Machine-learning estimates, not calculations

Compound & Space group & Case & Theory & Remark & Result \\
\hline
monoclinic HfO2 & P21/c & Li on Hf's site next to Sr on Hf's site & ML-predicted HSE06 & shallow levels aren't counted & transition level (-5/-3) above Ev 2.66 eV \\
zircon-type HfSiO4 & - & substitutional Zn impurity at the Hf site adjacent to a substitutional Sr impurity at the Hf site (ZnHf–SrHf) & surrogate HSE06 & shallow levels aren't counted & donor level (0/+1) above Ev 0.26 eV \\
quartz (SiO2) & P3_221 & substitutional N impurity at the O site adjacent to a substitutional Ca impurity at the Si site (NO–CaSi) & estimated HSE06 & shallow levels aren't counted & donor level (0/+1) above Ev 2.38 eV \\
MgO & Fm-3m & Zn on Mg's site next to a vacancy of Mg & surrogate HSE06 & shallow levels aren't counted & double acceptor level (-2/-1) above Ev 1.78 eV \\
wurtzite GaN & P6_3mc & F interstitial adjacent to a substitutional Cu impurity at the Ga site (F_i–Cu_Ga) & ML-predicted HSE06 & shallow levels aren't counted & donor level (0/+1) above Ev 0.17 eV \\
β-Si3N4 & P6_3/m & substitutional Ga impurity at the Si site adjacent to a substitutional Be impurity at the Si site (GaSi–BeSi) & ML-estimated HSE06 & shallow levels aren't counted & acceptor level (-1/0) above Ev 0.66 eV \\
rutile GeO2 & P42/mnm & vacancy of O next to interstitial Li & ML-estimated HSE06 & shallow levels aren't counted & transition level (+1/+3) above Ev 2.01 eV \\
zircon-type ZrSiO4 & - & substitutional Sn impurity at the Zr site adjacent to a substitutional Al impurity at the Si site (SnZr–AlSi) & ML-HSE06 & shallow levels aren't counted & donor level (0/+1) above Ev 0.22 eV \\
monoclinic ZrO2 & - & substitutional N impurity at the O site adjacent to a substitutional B impurity at the Zr site (NO–BZr) & ML-estimated HSE06 & shallow levels aren't counted & triple donor level (+2/+3) above Ev 1.71 eV \\
2H-WS2 & P63/mmc & Be on W's site next to La on W's site & ML-estimated HSE06 & shallow levels aren't counted & acceptor level (-1/0) above Ev 0.46 eV \\
bixbyite In2O3 & Ia-3 & Ga on O's site next to N on O's site & estimated HSE06 & shallow levels aren't counted & transition level (0/+2) above Ev 2.42 eV \\
rutile SnO2 & - & substitutional Zr impurity at the Sn site adjacent to a substitutional B impurity at the Sn site (ZrSn–BSn) & ML-estimated HSE06 & shallow levels aren't counted & donor level (0/+1) above Ev 0.57 eV \\
theta-Al2O3 & C2/m & substitutional W impurity at the Al site adjacent to a substitutional Ca impurity at the Al site (WAl–CaAl) & ML-estimated HSE06 & shallow levels aren't counted & donor level (0/+1) above Ev 3.24 eV \\
HfZrO4 (hafnium zirconium oxide) & Pc & Fe interstitial adjacent to a Zr vacancy defect (Fe_i–Vac_Zr), an ordered alloy & ML-HSE06 & shallow levels aren't counted & double acceptor level (-2/-1) above Ev 2.97 eV \\
Si-I & - & native Si interstitial adjacent to the Cu interstitial (Si_i–Cu_i) & ML-predicted HSE06 & shallow levels aren't counted & double donor level (+1/+2) above Ev 0.12 eV \\
2H-WSe2 & P6_3/mmc & Se vacancy defect adjacent to a substitutional Ti impurity at the W site (VSe–TiW) & surrogate HSE06 & shallow levels aren't counted & acceptor level (-1/0) above Ev 0.21 eV \\